CsCu2O2 in Imma | ML-r2SCAN meta-GGA | K/G: 3.0
Ca2Zn3Ge in Fd-3m | ML-r2SCAN meta-GGA | second-order elastic constant C12: 31 GPa
Ba2Mg3Sc2SiO10 in R3m | ML-DD-r²SCANH with spin-orbit coupling | energy by which the lowest direct gap exceeds the band gap with the DD-r2SCANH functional: 0.03 eV
Rh2MnIn in I4/mmm | ML-GGA-PBEsol | volume per atom: 15 Å3/atom